Learned estimates of DFT results for real and hypothetical materials (not first-principles results).

When a-Zr-Al-Hf-O (cation ratio Zr:Al:Hf = 50:37:13) is calculated with ML-r²SCAN with HSE06's shift (remark: a learned potential made the glass; this method failed a lab check), the predicted Tauc gap is 5.32 eV.

When amorphous La-doped TeO2 (15 cation % La) is calculated with ML-r²SCAN with HSE06's shift (remark: a learned potential made the glass; this method failed a lab check), the predicted Tauc gap is 3.66 eV.

We ran ML-r²SCAN with HSE06's shift on a-Hf-La-Ti-Zr-O (cation ratio Hf:La:Ti:Zr = 33:27:22:18) (remark: a learned potential made the glass; this method failed a lab check) and found that its predicted Tauc gap is 4.55 eV.

When a-(B0.54Al0.31Y0.15)2O3 is calculated with ML-r²SCAN with HSE06's shift (remark: a learned potential made the glass; this method failed a lab check), the predicted Tauc gap is 6.72 eV.

We ran ML-r²SCAN with HSE06's shift on amorphous Y46La34Sc20 oxide (remark: a learned potential made the glass; this method failed a lab check) and found that its predicted Tauc gap is 5.21 eV.

We ran ML-r²SCAN with HSE06's shift on amorphous Si49Bi32Hf19 oxide (remark: a learned potential made the glass; this method failed a lab check) and found that its predicted Tauc gap is 4.38 eV.

We ran ML-r²SCAN with HSE06's shift on amorphous B29La27Nb26Te18 oxide (remark: a learned potential made the glass; this method failed a lab check) and found that its predicted Tauc gap is 4.19 eV.

We ran ML-r²SCAN with HSE06's shift on amorphous aluminum-silicon-boron-selenium (30 at.% Al, 12 at.% Si, 34 at.% B and 24 at.% Se) (remark: a learned potential made the glass; this method failed a lab check) and found that its predicted Tauc gap is 1.99 eV.